Estimates for ideal, clean interfaces

crystal & theory & remark & work of separation [J/m²] \\
\hline
orthorhombic RuB2(110) on a cubic MgPd(111) substrate & surrogate r2SCAN+rVV10 & - & 3.16 \\
F-43m InAs(100) on Pnma TcP3(100) & surrogate r2SCAN+rVV10 & - & 1.42 \\
Cmcm ZrSi2(010) on P-3m1 SnS2(0001) & surrogate r2SCAN+rVV10 & this method failed a lab check: work of separation & 2.09 \\
Ti2N(111) (anti-rutile structure)–Ir(111) interface & surrogate r2SCAN+rVV10 & this method has passed no lab check, and failed one on pairs that react & 4.51 \\
orthorhombic Cr3C2(001) on an orthorhombic Ru4Si3(001) substrate & surrogate r2SCAN+rVV10 & - & 4.96 \\
face-centered cubic Ag(100) on a hexagonal SrIn2P2(0001) substrate & surrogate r2SCAN+rVV10 & this method failed a lab check: work of separation & 1.93 \\
A15 Nb3Au(100) on a hexagonal MoS2(0001) substrate & surrogate r2SCAN+rVV10 & this method failed a lab check: work of separation & 1.46 \\
hexagonal MnSb(10-11) on a bct In(001) substrate & surrogate r2SCAN+rVV10 & - & 1.41 \\
NaCl-type NdTe(100) on a bct In(110) substrate & surrogate r2SCAN+rVV10 & - & 0.95 \\
Pm-3n V3Sb(110) on I-43d Cu15Si4(110) & surrogate r2SCAN+rVV10 & - & 4.63 \\
P63/mmc GaSe(0001) on Fm-3m NaI(100) & surrogate r2SCAN+rVV10 & - & 0.19 \\
tetragonal Cu2ZnGeSe4(001) on a cubic GeTe(110) substrate & surrogate r2SCAN+rVV10 & - & 0.48 \\
trigonal SiTe2(10-10) on a tetragonal Mo5Si3(110) substrate & surrogate r2SCAN+rVV10 & - & 2.95 \\
cubic YZn(100) on an orthorhombic Pd2B(010) substrate & surrogate r2SCAN+rVV10 & - & 3.42 \\
W5Si3(101) (W5Si3 structure)–CuZn(110) interface & surrogate r2SCAN+rVV10 & this method has passed no lab check, and failed one on pairs that react & 3.13 \\
Fm-3m TaN(100) on I4/mmm Pa(101) & surrogate r2SCAN+rVV10 & - & 3.63 \\
rhombohedral Ni3Se2(10-11) on a tetragonal MgSiAs2(101) substrate & surrogate r2SCAN+rVV10 & this method failed a lab check: work of separation & 0.88 \\
hexagonal Hf5Si3(10-10) on a tetragonal AgAuF4(110) substrate & surrogate r2SCAN+rVV10 & this method failed a lab check: work of separation & 6.14 \\
Cmcm ScSi(010) on Fm-3m Rh(100) & surrogate r2SCAN+rVV10 & - & 4.74 \\
P-1 Bi4O7(010) on P-3m1 AgScSe2(10-10) & surrogate r2SCAN+rVV10 & - & 0.35 \\
Fd-3m HfMo2(111) on Pbcn Mo2C(010) & surrogate r2SCAN+rVV10 & - & 5.35 \\
hexagonal ZrNi3(0001) on a rhombohedral Ba3Nb2O8(0001) substrate & surrogate r2SCAN+rVV10 & this method failed a lab check: work of separation & 0.93 \\
I4/mmm HfH2(101) on P41212 TeO2(101) & surrogate r2SCAN+rVV10 & this method failed a lab check: work of separation & 2.05 \\
Pm-3m LiTl(110) on Fm-3m SrSe(100) & surrogate r2SCAN+rVV10 & this method failed a lab check: work of separation & 0.51 \\